ML-r2SCAN+rVV10 gives Zr3O(10-11) (R-3c) covered by SrPd5(10-10) (P6/mmm) a contact potential difference Φ(SrPd5) − Φ(Zr3O) of 2.15 eV.
ML-r2SCAN+rVV10 predicts that ThN(100) (Fm-3m) covered by RuO2(100) (P4_2/mnm) has a contact potential difference Φ(RuO2) − Φ(ThN) of 3.32 eV.
ML-r2SCAN+rVV10 predicts that LaSe(100) (Fm-3m) covered by V3B2(110) (P4/mbm) has a contact potential difference Φ(V3B2) − Φ(LaSe) of 2.73 eV.
ML-r2SCAN+rVV10 gives NbAu2(11-20) (P6/mmm) covered by YSi(010) (Cmcm) a contact potential difference Φ(YSi) − Φ(NbAu2) of -2.60 eV.